A vacant sodium site in Na₂ReF₇ (C2/c) was studied in ML-hybrid DFT (HSE06) (remark: further charges may be stable), where its transition level above valence band (0/-1) equals 1.00 eV.

Carbon on the nitrogen site in Pr₃H₃N₃ClF₂ (P2₁/c) was studied in ML-r2SCAN with HSE06 band edges (remark: further charges may be stable; 4f levels left out), where its transition level above valence band (0/-1) equals 1.90 eV.

A phosphorus interstitial in Y₂Mg₃P₄ (P2/m) was studied in ML-hybrid DFT (HSE06) (remark: further charges may be stable), where its transition level above valence band (0/-1) equals 0.72 eV.

A vacant cadmium site in BaCd₃Ag₈Ge₄S₁₆ (P2/m) was studied in ML-r2SCAN+rVV10 with HSE06 band edges (remark: further charges may be stable), where its transition level above valence band (0/-1) equals 0.21 eV.

Within ML-hybrid DFT (HSE06), selenium on the chlorine site in ordered MgBr₀.₅Cl₁.₅ (R3̄m) (remark: further charges may be stable) is found to have a transition level above valence band (0/-1) of 2.72 eV.

Gallium on the oxygen site in C₆H₄O₂N₂ (P1̄) was studied in ML-r2SCAN with HSE06 band edges (remark: further charges may be stable), where its transition level above valence band (0/-1) equals 2.27 eV.

Fe on Al's site in La3AlO6 (Cmc21) was studied in ML-r2SCAN with HSE06 band edges (remark: further charges may be stable), where its transition level above valence band (0/-1) equals 4.01 eV.

Fluorine on the oxygen site in P₂Te₂O₉ (Cc) was studied in ML-r2SCAN with HSE06 band edges (remark: further charges may be stable), where its transition level above valence band (0/-1) equals 3.91 eV.

Nitrogen on the tellurium site in Ga₄SiSb₂Te (I4̄2m) was studied in ML-r2SCAN+rVV10 with HSE06 band edges (remark: further charges may be stable), where its transition level above valence band (0/-1) equals 0.00 eV.

Within ML-DD-RSH-CAM, an oxygen interstitial in SrSc₄O₇ (C2/c) (remark: further charges may be stable) is found to have a transition level above valence band (0/-1) of 3.51 eV.

A vacant selenium site in HgCa₄Te₄Se (I4/m) was studied in ML-DD-RSH-CAM (remark: further charges may be stable), where its transition level above valence band (0/-1) equals 1.86 eV.

Within ML-hybrid DFT (HSE06), bromine on the tellurium site in ordered BeTe₀.₇₅Se₀.₂₅ (P4̄m2) (remark: further charges may be stable) is found to have a transition level above valence band (0/-1) of 2.60 eV.

Within ML-hybrid DFT (HSE06), chlorine on the oxygen site in KS₂O₃ (Cc) (remark: further charges may be stable) is found to have a transition level above valence band (0/-1) of 2.63 eV.

Within ML-hybrid DFT (HSE06), Co on Mg's site in Cu2MgSiSe2S2 (Fmm2) (remark: further charges may be stable) is found to have a transition level above valence band (0/-1) of 1.68 eV.

Arsenic on the selenium site in SiSe₂ (Ibam) was studied in ML-DD-RSH-CAM (remark: further charges may be stable), where its transition level above valence band (0/-1) equals 2.04 eV.

Within ML-hybrid DFT (HSE06), F on Se's site in GaSe (P-6m2) (remark: further charges may be stable) is found to have a transition level above valence band (0/-1) of 0.87 eV.

Within ML-r2SCAN with HSE06 band edges, an oxygen-on-fluorine antisite defect in PdN₂O₂F₄ (Cmce) (remark: further charges may be stable) is found to have a transition level above valence band (0/-1) of 1.93 eV.

Within ML-r2SCAN with HSE06 band edges, carbon on the bismuth site in HoPdBi (F4̄3m) (remark: further charges may be stable; 4f levels left out) is found to have a transition level above valence band (0/-1) of 0.00 eV.

Carbon on the phosphorus site in Ca₅Pr₂Ga₂P₁₆ (Pbam) was studied in ML-hybrid DFT (HSE06) (remark: further charges may be stable; 4f levels left out), where its transition level above valence band (0/-1) equals 0.35 eV.

Within ML-r2SCAN+rVV10 with HSE06 band edges, nitrogen on the selenium site in Ag₂CdSiSe₃S (Cm) (remark: further charges may be stable) is found to have a transition level above valence band (0/-1) of 0.26 eV.

Within ML-DD-RSH-CAM, phosphorus on the sulfur site in Cu₂AlBS₄ (I4̄) (remark: further charges may be stable) is found to have a transition level above valence band (0/-1) of 1.67 eV.

Within ML-hybrid DFT (HSE06), indium on the tin site in MgSnSb₂ (I4̄2d) (remark: further charges may be stable) is found to have a transition level above valence band (0/-1) of 0.01 eV.

Within ML-r2SCAN+rVV10 with HSE06 band edges, nitrogen on the sulfur site in NdAsS₄ (I4₁/acd) (remark: further charges may be stable; 4f levels left out) is found to have a transition level above valence band (0/-1) of 0.99 eV.

As on Ge's site in Cd2GeSiP4 (I-4) was studied in ML-hybrid DFT (HSE06) (remark: further charges may be stable), where its transition level above valence band (0/-1) equals 1.77 eV.

Within ML-r2SCAN with HSE06 band edges, N on S's site in NdPS (Pnma) (remark: further charges may be stable; 4f levels left out) is found to have a transition level above valence band (0/-1) of 0.38 eV.

Within ML-hybrid DFT (HSE06), In on Bi's site in LaBi3Te6 (P21/m) (remark: further charges may be stable) is found to have a transition level above valence band (0/-1) of 0.69 eV.

Within ML-DD-RSH-CAM, a vacant nitrogen site in MgSc₂GeN₄ (I4̄2m) (remark: further charges may be stable) is found to have a transition level above valence band (0/-1) of 3.71 eV.

Strontium on the rubidium site in Rb₂NaRh₃F₁₂ (R3̄m) was studied in ML-r2SCAN with HSE06 band edges (remark: further charges may be stable), where its transition level above valence band (0/-1) equals 3.21 eV.

Within ML-r2SCAN+rVV10 with HSE06 band edges, interstitial Po in BaMgPo2 (Pnma) (remark: further charges may be stable) is found to have a transition level above valence band (0/-1) of 1.19 eV.

Within ML-r2SCAN+rVV10 with HSE06 band edges, Mg vacancy in MgZnTe2 (P-1) (remark: further charges may be stable) is found to have a transition level above valence band (0/-1) of 0.66 eV.

Nitrogen on the oxygen site in perovskite YScO₃ was studied in ML-hybrid DFT (HSE06) (remark: further charges may be stable), where its transition level above valence band (0/-1) equals 2.13 eV.

Within ML-DD-RSH-CAM, lithium on the strontium site in Sr₂YPO₆ (P2₁/c) (remark: further charges may be stable) is found to have a transition level above valence band (0/-1) of 1.84 eV.